Q: What does ML-r²SCAN give for Sc6Zn3Cu4Sn2Ru8 (#74)?
A: The shear modulus is 64 GPa.

Q: What does ML-r²SCAN give for Ag16Ga7AlB8S32 (#82)?
A: The shear modulus is 23.5 GPa.

Task: estimate the ML-r²SCAN result for Pd5Zn5In2 (#12).
Answer: shear modulus 34.8 GPa

Q: What does ML-r²SCAN give for Y2Sc3AlNi6 (#38)?
A: The shear modulus is 35.2 GPa.

Q: What does ML-r2SCAN+rVV10 give for PtSbSe (#198)?
A: The shear modulus is 41.8 GPa.

Q: What does ML-r²SCAN give for NaNi2Ge (#194)?
A: The shear modulus is 31.5 GPa.

Task: estimate the ML-r2SCAN+U result for CrO3 (Pc).
Answer: shear modulus 9.8 GPa

Q: What does ML-r²SCAN give for FrCsY2F8 (P1)?
A: The shear modulus is 18.2 GPa.